Neural-network predictions for possibly hypothetical materials (not simulated directly)

## La$_2$SiO$_4$Se (Pbcm), (010) surface plane, from the bulk band edges
ML-HSE06 results
E$_{vac}$ − E$_{VBM}$: 5.50 eV

## amorphous Ga70Cu17Al13 oxide
ML-r2SCAN+rVV10 results
remark: a learned potential made the glass
formation energy E$_f$: -2.08 eV per atom

## amorphous SiO2/HfO2 with an oxide layer of 75% Ca and 25% Zr
ML-r²SCAN results
remark: a learned potential made the glass; this method failed a lab check; the HfO2 is largely crystalline
V$_t$ shift: -0.691 V

## Hf$_2$Ti$_7$VFeS$_{12}$ (I4/mmm), (112) surface plane
ML-r²SCAN results
electron work function: 4.01 eV

## HfV$_2$O$_7$ (Pmmn)
ML-r2SCAN+U results
remark: without LO-TO splitting
ω$_{max}$(Γ): 1063 cm-1

## CoCr$_2$TiO$_6$ (R3)
ML-r2SCAN+U results
effective hole mass: 8.5 m0

## CdZnSiSe$_4$ (P222), (021) surface plane, from the bulk band edges
ML-r²SCAN results
E$_{vac}$ − E$_{VBM}$: 6.32 eV

## PdIn/germanium (110) stack
ML-r²SCAN results
interface energy: 0.71 J/m2

## a-Si–Sr–O–N (26.6 at.% Si, 11.4 at.% Sr, 56.4 at.% O and 5.6 at.% N)
ML-r²SCAN results
remark: a learned potential made the glass
energy of formation: -2.86 eV per atom

## SiCsSe (C2/m)
ML-HSE06 results
predicted energy gap: 1.61 eV

## Pm-3m TmTl(100) on R-3c AlF3(01-12), fit 2
ML-r2SCAN+rVV10 with HSE06 band edges results
remark: this method failed a lab check; 4f levels left out
n-type SBH: 2.63 eV

## Ir (Fm$\bar{3}$m), dilute Sn dopant
ML-r²SCAN results
solution energy E$_{sol}$ (elemental solute reference): 0.57 eV